| compound | method | result |
|---|---|---|
| AlP0.875Sb0.125/MgS0.625Se0.375 on InSb(001) | ML-HSE06 + spin-orbit coupling | estimated band gap E$_{g}$ of MgS$_{0.625}$Se$_{0.375}$ 1.32 eV |
| In$_{0.4375}$Al$_{0.5625}$Sb/In$_{0.125}$Al$_{0.875}$Sb interface, pseudomorphic on InP(001) | ML-HSE06 + spin-orbit coupling | estimated band gap E$_{g}$ of In$_{0.125}$Al$_{0.875}$Sb 0.98 eV |
| Al$_{0.625}$Ga$_{0.375}$As$_{0.125}$P$_{0.875}$/In$_{0.3125}$Al$_{0.1875}$Ga$_{0.5}$As interface, pseudomorphic on In$_{0.375}$Ga$_{0.625}$As(001) | ML-HSE06 + spin-orbit coupling | estimated band gap E$_{g}$ of In$_{0.3125}$Al$_{0.1875}$Ga$_{0.5}$As 1.07 eV |
| Sb/In$_{0.125}$Al$_{0.875}$As interface, pseudomorphic on GaAs(001) | ML-HSE06 + spin-orbit coupling | estimated band gap E$_{g}$ of In$_{0.125}$Al$_{0.875}$As 1.86 eV |
| Si$_{0.4375}$Ge$_{0.5625}$/Si$_{0.5}$Ge$_{0.5}$ interface, pseudomorphic on In$_{0.125}$Ga$_{0.875}$As(110) | ML-HSE06 + spin-orbit coupling | estimated band gap E$_{g}$ of Si$_{0.5}$Ge$_{0.5}$ 0.79 eV |
| In$_{0.0625}$Al$_{0.6875}$Ga$_{0.25}$Sb/In$_{0.25}$Ga$_{0.75}$As$_{0.3125}$Sb$_{0.6875}$ interface, pseudomorphic on GaSb(001) | ML-HSE06 + spin-orbit coupling | estimated band gap E$_{g}$ of In$_{0.25}$Ga$_{0.75}$As$_{0.3125}$Sb$_{0.6875}$ 0.286 eV |
| GaAs0.9375P0.0625/AlAs on GaAs(110) | ML-HSE06 + spin-orbit coupling | estimated band gap E$_{g}$ of AlAs 1.97 eV |
| CdSe/Zn$_{0.625}$Cd$_{0.375}$Se$_{0.375}$Te$_{0.625}$ interface, pseudomorphic on InSb(001) | ML-HSE06 + spin-orbit coupling | estimated band gap E$_{g}$ of Zn$_{0.625}$Cd$_{0.375}$Se$_{0.375}$Te$_{0.625}$ 0.66 eV |
| InAs/In$_{0.625}$Ga$_{0.375}$As interface, pseudomorphic on AlAs(001) | ML-HSE06 + spin-orbit coupling | estimated band gap E$_{g}$ of In$_{0.625}$Ga$_{0.375}$As 0.587 eV |
| In$_{0.1875}$Al$_{0.5625}$Ga$_{0.25}$N/In$_{0.3125}$Al$_{0.375}$Ga$_{0.3125}$N interface, pseudomorphic on GaN(0001) | ML-HSE06 + spin-orbit coupling | estimated band gap E$_{g}$ of In$_{0.3125}$Al$_{0.375}$Ga$_{0.3125}$N 2.65 eV |
| In$_{0.625}$Ga$_{0.375}$As/Al$_{0.625}$Ga$_{0.375}$As interface, pseudomorphic on GaAs(001) | ML-HSE06 + spin-orbit coupling | estimated band gap E$_{g}$ of Al$_{0.625}$Ga$_{0.375}$As 1.96 eV |
| In$_{0.125}$Ga$_{0.875}$Sb/In$_{0.1875}$Al$_{0.1875}$Ga$_{0.625}$As$_{0.125}$Sb$_{0.875}$ interface, pseudomorphic on InAs(110) | ML-HSE06 + spin-orbit coupling | estimated band gap E$_{g}$ of In$_{0.1875}$Al$_{0.1875}$Ga$_{0.625}$As$_{0.125}$Sb$_{0.875}$ 0.69 eV |